{"formula": "ZnCdSi2As4", "sg": "I-4", "case": "Rh-on-Cd substitution (Rh_Cd)", "xc": "an ML model of the study of a defect (r2SCAN, against HSE06's band edges)", "remark": "further charges may be stable", "defect formation energy (DFE) with E_F at the center of the band gap, under defect-favoring growth conditions [eV]": 1.85}
{"formula": "PdNi4O5", "sg": "P2/m", "xc": "ML-r²SCAN", "bulk modulus [GPa]": 195}
{"formula": "Ga3In8AuCs8", "sg": "R-3c", "xc": "ML-r²SCAN", "remark": "without LO-TO splitting", "highest optical phonon frequency at Γ [1/cm]": 222}
{"formula": "amorphous Te50Ge45Sb5", "xc": "ML-HSE06", "remark": "a learned potential made the glass", "estimated E_g (without band tails) [eV]": 1.21}
{"formula": "CuZn(110) on LaPO4(010) (monazite structure)", "xc": "ML-r2SCAN+rVV10 with HSE06 band edges", "n-type SBH [eV]": 3.58}
{"formula": "largely disordered Nb3Zr gate on Al2O3, with 4.5 interfacial O atoms per nm²", "xc": "ML-r²SCAN", "remark": "a learned potential made the glass", "work of separation W_sep without relaxation [J m⁻²]": 2.52}
{"formula": "RhNi8Cu3Zr3", "sg": "C2/m", "xc": "ML-r²SCAN", "bulk modulus [GPa]": 188}
{"formula": "Rh2ThAs", "sg": "Pna2_1", "case": "(010) slab", "xc": "ML-r²SCAN", "vacuum work function [eV]": 3.82}
{"formula": "bilayer ZrTe3", "xc": "ML-r2SCAN+rVV10", "remark": "this method failed a lab check", "work of separation [J m⁻²]": 0.376}
{"formula": "cubic ZrRu(110) deposited on columbite MgNb2O6(010)", "xc": "ML-r2SCAN+rVV10", "remark": "this method failed a lab check", "work of separation [J m⁻²]": 2.14}
{"formula": "HfH2S", "sg": "R3m", "case": "(11-20) slab", "xc": "ML-r2SCAN+D4", "ionisation energy [eV]": 5.15}
{"formula": "Cu2Cd3Ge2S8", "sg": "P-4", "case": "(100) surface", "xc": "ML-r²SCAN", "surface energy [J m⁻²]": 0.54}